Surrogate-model predictions

| Compound | Space group | Case | Method | Remark | Result |
|---|---|---|---|---|---|
| 4H-SiC | - | Cl substituting for C next to N substituting for Si | ML-estimated DFT-HSE06 | - | binding energy of the complex (EF at the CBM, isolated defects minus complex) 2.74 eV |
| HfO2 | Pca21 | B on Hf's site next to Zr on Hf's site | ML-predicted DFT-HSE06 | - | binding energy of the complex (neutral defects, isolated defects minus complex) 0.03 eV |
| α-quartz SiO2 | - | C substituting for Si next to the Si self-interstitial | surrogate DFT-HSE06 | - | binding energy of the complex (C_Si[0] + Si_i[-1] -> (C_Si-Si_i)[-1], isolated defects minus complex) 2.62 eV |
| wurtzite BeO | P6_3mc | Mo_i diffusion, +2 charge state | estimated DFT-HSE06 | - | migration barrier 2.05 eV |
| diamond cubic Si | - | substitutional Te next to a Mn interstitial | ML-DFT-HSE06 | shallow levels aren't counted | (+1/+2) defect level above the top of the valence band 0.3 eV |
| c-In2O3 | - | Ca substituting for In next to Ti substituting for In | ML-estimated DFT-HSE06 | - | binding energy of the complex (Ca_In[-1] + Ti_In[+1] -> (Ca_In-Ti_In)[0], isolated defects minus complex) 0.57 eV |
| α-Al2O3 | R-3c | Nb substituting for Al next to P substituting for Al | ML-DFT-HSE06 | - | binding energy of the complex (Nb_Al[-1] + P_Al[-3] -> (Nb_Al-P_Al)[-4], isolated defects minus complex) 1.73 eV |
| wurtzite AlN | - | As substituting for N next to Ca substituting for Al | estimated DFT-HSE06 | shallow levels aren't counted | (+4/+5) defect level above the top of the valence band 0.04 eV |
| B4 ZnO | - | Ga substituting for Zn next to Mg substituting for Zn | ML-DFT-HSE06 | - | binding energy of the complex (EF at midgap, isolated defects minus complex) -0.02 eV |
| hexagonal GaN | - | Hf substituting for Ga next to Na substituting for Ga | ML-DFT-HSE06 | - | binding energy of the complex (EF at midgap, isolated defects minus complex) 1.09 eV |
| diamond (C) | - | substitutional Mg next to a Na interstitial | ML-DFT-HSE06 | - | binding energy of the complex (EF at the VBM, isolated defects minus complex) 0.82 eV |
| β-Ga2O3 | C2/m | Ca substituting for Ga next to a Ni interstitial | ML-estimated DFT-HSE06 | - | binding energy of the complex (Ca_Ga[-1] + Ni_i[0] -> (Ca_Ga-Ni_i)[-1], isolated defects minus complex) 0.31 eV |